Estimated by a model fitted to DFT

With ML-predicted r²SCAN+rVV10, we obtain for P6_3/mmc Ru2B3(10-12) grown on P4_2/mnm GeO2(100) (remark: this method failed a lab check: work of separation) a work of separation of 1.64 J/m².
With ML-predicted r²SCAN+rVV10, we obtain for P4/mmm FePt(100) grown on Im-3m Nb(110) a work of separation of 5.22 J/m².
Calculations on I4/mmm TiH2(112) on P63/mmc MoTe2(0001) with ML-predicted r²SCAN+rVV10 (remark: this method failed a lab check: work of separation) yield a work of separation of 0.96 J/m².
Calculations on Pm-3m NdZn(100) grown on R-3m NaN3(01-12) with ML-predicted r²SCAN+rVV10 (remark: this method failed a lab check: work of separation) yield a work of separation of 1.04 J/m².